Estimates, from a fitted model

The ML-estimated high-frequency dielectric constant of In$_3$AsS$_3$ (Cm) is on the order of 6.5.